| Formula | Functional | Remark | Result |
|---|---|---|---|
| ZnO(0001) covered by InP₃ | ML-r2SCAN with HSE06 band edges | this method failed a lab check | Schottky barrier to the conduction band -0.3 eV |
| AlInAs₂(100) [P4̄m2] [zincblende (110)]/Ba₃P₄(110) [Fdd2] heterojunction | ML-r2SCAN+rVV10 with HSE06 band edges | - | valence-band edge of AlInAs₂ above that of Ba₃P₄ -0.3 eV |